These calculated values have been blurred a little, so none is exact.

Question: For migration of the carbon interstitial in θ-aluminum oxide (q = -2), what is the upper-bound migration barrier for 3D percolation in approximate DFT (r2SCAN)? Answer: 3.66 eV.
Estimated association energy (energy cost of separating the pair) for EF at midgap for a nearest-neighbor Zn_Ga–Ga_Zn pair in monoclinic IGZO (InGaZnO4) (P2/m, chemically ordered alloy) (approximate hybrid DFT (HSE06)): 0.8 eV.
The approximate HSE06 + spin-orbit coupling value of the ΔE_seg (bulk reference) for As_Ge at the a-Ti0.50(Si,Ge)0.50/Si0.5Ge0.5 contact (plane 4, site 3, 2 Ge + 2 Si neighbours, sample 22) is about -0.6 eV.
Note on a nearest-neighbor V_O–Si_Zr pair in monoclinic zirconium dioxide (P21/c): association energy (energy cost of separating the pair) for EF at midgap with approximate hybrid DFT (HSE06) is about 1.45 eV.
In the case of a-Ba0.6Sc0.4O1.2 on top of GaN (remark: a learned potential made the glass), the hole barrier from GaN into Ba0.6Sc0.4O1.2 from approximate r²SCAN with hybrid band edges is about -0.1 eV.
The table lists the approximate DFT (r2SCAN) segregation energy from bulk In0.5Ga0.5As for a substitutional Zn impurity (Ga or In site) at the In0.5Ga0.5As/InP(001) interface (0.72×10¹⁴ cm⁻²) as about 0.01 eV.
Checked the approximate r²SCAN (VASP, relaxed) ΔE_seg (bulk reference) for substitutional Se on Ge site 16 (8 Ti neighbors) in the amorphous Ti0.50(Si,Ge)0.50 contact layer on Si0.5Ge0.5 (wide sample 2) and got about -2.24 eV.
Checked the approximate DFT (r2SCAN) E_mig for 3D diffusion for migration of the sodium interstitial in indium phosphide (InP) (q = +1) and got 0.86 eV.
If you need the partitioning energy (bulk In0.5Ga0.5P minus bulk GaAs) for Si in place of Ga or In at the interface of In0.5Ga0.5P on GaAs(001) (1.56×10¹⁴ per cm²), approximate DFT (r2SCAN) gives about -0.2 eV.
[approximate r²SCAN+rVV10 with HSE06 band edges] The hole barrier from Cd2GeAs4 into Er2O2Se for a film of Cd2GeAs4(001) [Pnma] on Er2O2Se(01-11) [P-3m1] (remark: 4f levels left out) is 1.20 eV.
When 1L ZrNCl supported on Au(111) is treated with approximate r²SCAN+rVV10, the unrelaxed work of adhesion is about 0.35 J/m2.
The approximate hybrid DFT (HSE06) prediction for the association energy (energy cost of separating the pair) for (Sn_In-F_i)[0] formed from Sn_In[+1] + F_i[-1] of a nearest-neighbor F_i–Sn_In pair in c-indium(III) oxide (remark: F_i can rearrange into a lower defect) is 0.49 eV.
Result for the Si1−xGex (x = 0.25)/Si heterojunction, coherently strained to (001)-oriented Si0.875Ge0.125, approximate HSE06 + spin-orbit coupling level, hole barrier from Si0.75Ge0.25 into Si: 0.2 eV.
The approximate hybrid DFT (HSE06) functional places the segregation energy relative to bulk germanium for Te in place of Ge at the interface of GaAs on Ge(110) (1.46×10¹⁴ per cm²) at -0.19 eV.
System: migration of the chlorine interstitial in rutile germania (q = +1); functional: approximate hybrid DFT (HSE06); migration barrier along [0 0 1]: 1.29 eV.
If you need the migration barrier along [0 0 1] for migration of the helium interstitial in polar orthorhombic hafnia (q = 0), approximate hybrid DFT (HSE06) gives about 1.4 eV.
Entry for a nearest-neighbor V_Cu–Zn_Cu pair in cubic copper(I) oxide (Cu2O) (Pn-3m) (remark: the host may rearrange around v_Cu(0)): approximate hybrid DFT (HSE06) association energy (energy cost of separating the pair) for neutral pair from neutral constituents = about 2.56 eV.
At the approximate DFT (r2SCAN) level, the (0/-1) acceptor level above the valence band for a nearest-neighbor O_C–Mg_Si pair in 4H-silicon carbide (P63mc) is 2.45 eV.
